At the ML-HSE06+SOC level, the HgZnTe (37.5% Hg)–InGaAs (81.25% In) heterointerface (substrate: In0.25Al0.75As0.25Sb0.75(001)) (remark: this method failed a lab check) shows a hole barrier from the first layer into the second of 0.13 eV.
At the ML-HSE06+SOC level, the In0.6875Al0.0625Ga0.25As0.6875P0.3125–In0.25Al0.75As0.625Sb0.375 heterointerface (substrate: InAs(001)) (remark: this method failed a lab check) shows a hole barrier from the first layer into the second of -0.06 eV.
At the ML-HSE06+SOC level, the Al0.875Ga0.125As0.5625P0.4375–AlGaAs (37.5% Al) heterointerface (substrate: Ge(110)) (remark: this method failed a lab check) shows a hole barrier from the first layer into the second of -0.45 eV.
At the ML-HSE06+SOC level, the InAsP (62.5% P)–In0.1875Al0.0625Ga0.75As0.5Sb0.5 heterointerface (substrate: InP(001)) (remark: this method failed a lab check) shows a hole barrier from the first layer into the second of -0.62 eV.